Predictions of a model fitted to DFT (not first-principles results):

Calculations on SnZn$_2$SiAs$_4$ in #37 with ML-r²SCAN yield an electronic part of the relative permittivity at the r²SCAN level of 12.3. Calculations on Ba2ZnAlO4F in P21 with ML-HSE yield an ε$_∞$ of 3.12. Calculations on GeTeO$_5$ in #15 with ML-r²SCAN yield an electronic part of the relative permittivity at the r²SCAN level of 3.50. With ML-r2SCANh, we obtain for Co$_3$Ti$_2$Sc$_3$Gd$_2$O$_{15}$ in #62 an ε$_∞$ of 5.01. With ML-r²SCAN, we obtain for In$_2$ScN$_3$ in #31 an ε$_∞$ of 6.82. Calculations on Ge$_3$Mo$_2$O$_{12}$ in #15 with ML-r²SCAN yield an ε$_∞$ of 4.38. Calculations on NpCrBa$_2$O$_6$ in #225 with ML-r2SCAN+U and HSE06 yield an ε$_∞$ of 4.77. Calculations on ScNiMgSbO$_6$ in #146 with ML-HSE06, on the structure from r2SCAN+U yield an ε$_∞$ of 3.82. With ML-HSE06+D3, we obtain for DyAsS3 in Pnma an ε$_∞$ of 8.1. With ML-HSE, we obtain for HgSrO$_2$ in #166 an ε$_∞$ of 3.30. Calculations on CaGe$_3$Se$_4$ in #6 with ML-r²SCAN yield an electronic part of the relative permittivity at the r²SCAN level of 14.3. With ML-HSE06, on the structure from r2SCAN, we obtain for MoCoNi$_2$O$_6$ in #7 an ε$_∞$ of 5.88.